Machine-learning estimates, not calculations

- MgO (space group Fm-3m), Li on Mg's site next to interstitial Cu: surrogate HSE (remark: shallow levels aren't counted) trap level Et − Ev (+1/0) 3.03 eV
- elemental silicon, complex formed by substitutional selenium and cobalt in an interstitial position: surrogate HSE binding energy of the complex (Se_Si^{•} + Co_i^{•} -> (Se_Si-Co_i)^{••}, positive = bound) -0.22 eV